Neural-network predictions for known or invented materials:

ML-hybrid DFT (HSE06) predicts that the (10-11) face of CaAg<sub>2</sub>S<sub>2</sub> (P-3m1, No. 164) (from the bulk band edges) has an ionisation energy of 5.27 eV.

ML-r2SCAN+rVV10 gives the (110) face of Y<sub>4</sub>SbTe<sub>3</sub> (I4/mmm, No. 139) an E<sub>surf</sub> of 0.68 J/m^2.

ML-r2SCAN+rVV10 predicts that R-3m Bi3Se4(0001) on Fm-3m HfN(100) (remark: this method failed a lab check) has an ideal work of separation of 1.68 J/m^2.

ML-r2SCAN+rVV10 predicts that trigonal germanium dioxide (10-10) with a titanium dioxide (110) [P4<sub>2</sub>/mnm] overlayer, lattice match 2 (remark: this method failed a lab check) has an ideal work of separation of 1.64 J/m^2.

ML-r2SCAN with HSE06 band edges gives gallium nitride (10-10) with a tantalum disilicide overlayer (remark: this method failed a lab check) an n-type barrier height of 0.63 eV.

ML-r2SCAN+rVV10 predicts that P-3m1 ThCu2P2(0001) on Pmn21 AgCu2PS4(010) (remark: this method failed a lab check) has an ideal work of separation of 0.67 J/m^2.

ML-r2SCAN+rVV10 gives Be4GeTe5 (P3m1) (temperature: 300) an isotropic average of the lattice thermal conductivity tensor at 300 K without isotopic disorder (phonon Boltzmann equation, r2SCAN meta-GGA) of 15.2 W m⁻¹ K⁻¹.

an ML model of the study of a defect (r2SCAN, against HSE06's band edges, with one trapped carrier's self-interaction removed) gives Na at an interstitial site in CdBe<sub>2</sub>Se<sub>3</sub> (Fdd2, No. 43) (remark: further charges may be stable) a ΔH<sub>f</sub> of the defect at E<sub>F</sub> = E<sub>VBM</sub> + E<sub>g</sub>/2 in its most favorable growth limit of 1.78 eV.

ML-DFT (r2SCAN) gives Cd<sub>2</sub>SeTe(001) with a Lu<sub>5</sub>Si<sub>3</sub> overlayer a specific interface energy γ<sub>i</sub> of -0.85 J/m^2.

ML-DFT (r2SCAN) predicts that K<sub>2</sub>HgTe (P4/mmm, No. 123) (remark: without LO-TO splitting) has a maximum zone-center phonon frequency (no LO-TO splitting) of 132 cm⁻¹.

ML-r2SCAN+rVV10 predicts that Hf3Pd7N14O49 (R-3m) (remark: without LO-TO splitting) has a maximum zone-center phonon frequency (no LO-TO splitting) of 1620 cm⁻¹.

ML-DD-RSH-CAM predicts that a Ho atom occupying a Ca lattice site in Ca<sub>4</sub>ZrN<sub>4</sub> (P-1, No. 2) (remark: further charges may be stable; 4f levels left out) has a (+/0) donor level above the valence band of 2.61 eV.

ML-DFT (r2SCAN) predicts that a single Mg ↔ S site swap in Mg<sub>5</sub>OS<sub>4</sub> (R-3m, No. 166) (charge: 0) has a defect formation energy E<sub>form</sub> of a closely spaced antisite pair of 8.53 eV.

ML-r2SCAN+rVV10 gives BaHfO<sub>x</sub>N<sub>y</sub> glass (Ba:Hf = 55:45, O:N = 59:41) (remark: a learned potential made the glass) a mass per unit volume of 6.84 g cm⁻³.

ML-DFT (r2SCAN) gives InAlAs<sub>2</sub>(110) with a Hf<sub>5</sub>Si<sub>3</sub> overlayer a specific interface energy γ<sub>i</sub> of 0.69 J/m^2.

ML-r2SCAN+U gives the (10-10) face of ZnNiPdF<sub>6</sub> (P-31c, No. 163) (from the bulk band edges) an ionisation energy of 7.27 eV.

ML-r2SCAN+rVV10 predicts that the (001) face of C<sub>10</sub>H<sub>6</sub>CdN<sub>12</sub> (P2<sub>1</sub>2<sub>1</sub>2<sub>1</sub>, No. 19) has an E<sub>surf</sub> of 0.20 J/m^2.

ML-hybrid DFT (HSE06) gives the (100) surface of Gd3YO6 (Cmc21) (from the bulk band edges) an ionisation energy of 4.87 eV.

an ML model of a dielectric-dependent hybrid with spin–orbit coupling predicts that the BaSn<sub>x</sub>Ge<sub>1−x</sub>O<sub>3</sub> (x = 0.5)–strontium zirconate heterointerface, coherently strained to (001)-oriented BiScO<sub>3</sub> (remark: this method failed a lab check) has a valence band offset E<sub>v</sub>(BaSn<sub>0.5</sub>Ge<sub>0.5</sub>O<sub>3</sub>) − E<sub>v</sub>(SrZrO<sub>3</sub>) of 0.28 eV.

ML-DFT (r2SCAN) predicts that TiMn2NbBi2 (Pnma) has a bulk modulus K of 61 GPa.

ML-hybrid DFT (HSE06) predicts that Np<sub>6</sub>U<sub>3</sub>Br<sub>7</sub>Cl<sub>14</sub> (Cmce, No. 64) has an estimated bandgap energy of 1.74 eV.

ML-DFT (r2SCAN) gives the (10-17) surface of V4N3 (R3m) an E<sub>surf</sub> of 2.33 J/m^2.

ML-DFT (r2SCAN) gives the (102) face of Y<sub>4</sub>MgCu<sub>5</sub> (P4/mmm, No. 123) an E<sub>surf</sub> of 1.20 J/m^2.

ML-DFT (r2SCAN) gives BaSr<sub>3</sub>Th<sub>4</sub>Al<sub>8</sub>O<sub>24</sub> (P2/m, No. 10) an estimated bandgap energy of 4.44 eV.